Estimates, from a fitted model

ML-estimated energy of formation [eV/atom]:
KAs5S8 = -0.35
DyHO2 = -2.90
PrDy2Pt2 = -1.05
Pt3Au2 = 0.04
GaI5Li2 = -0.99
PuNi3-type GdCo3 = -0.20
Mg0.96Be0.04HF (space group No. 136) = -2.13
HfO = -2.80
NaEuCl4 = -2.35
TmAsS4 = -0.97
SrSiF6 = -3.81
NaAlH2SiO5 = -2.51
CoTe6Mo13 = -0.10
NAg4B(SO4)2 = -1.05
As2S = -0.13
Hf5O3 (space group No. 193) = -2.18
BaH2Br2O = -1.83
Ba2Mg3F10 = -4.00
dysprosium(III) hydride = -0.63
Cs2Ag3 = 0.01
HoFeC2 = -0.39
HBeN = -0.82
Ru17H13 (space group No. 2) = 0.07
Ta12O29 = -3.05
Gd3BeSiN5 = -1.62
Rb5SiI2O4F11 = -2.36
RbB = 0.12
Zn2P5 (space group No. 127) = -0.30
BiGd2 (space group No. 139) = -0.83
Sr5S3 = -1.76
AsClO2 = -1.09
germanous chloride = -0.91